ML estimates for known or invented materials (not calculations).

At the ML-r2SCAN+rVV10 with HSE06 band edges level, R-3c NdAlO3(0001) on P3221 SiO2(01-11) (remark: 4f levels left out) shows a valence-band offset (film minus the substrate) of 1.04 eV.
According to ML-r2SCAN with hybrid band edges, the interface between Dy₂Si₂O₇ and ML MoTe₂ (remark: a learned potential made the glass; this method failed a lab check; 4f levels left out) has an electron injection barrier of 2.32 eV.